compound & theory & remark & work of separation [J/m²] \\
\hline
NaAsH$_2$O$_2$ in bilayer form & ML-r2SCAN+rVV10 & this method failed a lab check & 0.23 \\
bilayer VTe2 & ML-r2SCAN+rVV10 & this method failed a lab check & 0.36 \\
bilayer MnSiTe3 & ML-r2SCAN+rVV10 & this method failed a lab check & 0.29 \\
bilayer I2SbS2 & ML-r2SCAN+rVV10 & this method failed a lab check & 0.24 \\
Ni$_2$In$_2$S$_5$ in bilayer form & ML-r2SCAN+rVV10 & this method failed a lab check & 0.40 \\
NaTaCl$_6$ in bilayer form & ML-r2SCAN+rVV10 & this method failed a lab check & 0.22 \\
CdGe$_2$O$_2$Cl$_2$ in bilayer form & ML-r2SCAN+rVV10 & this method failed a lab check & 0.30 \\
SbCl(OH)$_2$ in bilayer form & ML-r2SCAN+rVV10 & this method failed a lab check & 0.52 \\
TaTe$_2$Cl$_2$ in bilayer form & ML-r2SCAN+rVV10 & this method failed a lab check & 0.25 \\
ZnISe$_3$ in bilayer form & ML-r2SCAN+rVV10 & this method failed a lab check & 0.28 \\
MgMoTeO$_6$ in bilayer form & ML-r2SCAN+rVV10 & this method failed a lab check & 0.51 \\
bilayer MnO & ML-r2SCAN+rVV10 & this method failed a lab check & 0.43 \\
bilayer MgPTe3 & ML-r2SCAN+rVV10 & this method failed a lab check & 0.25 \\
MoCoSO$_6$ in bilayer form & ML-r2SCAN+rVV10 & this method failed a lab check & 0.43 \\
WS$_2$ in bilayer form & ML-r2SCAN+rVV10 & this method failed a lab check & 0.34 \\
Cu$_2$S in bilayer form & ML-r2SCAN+rVV10 & this method failed a lab check & 0.40 \\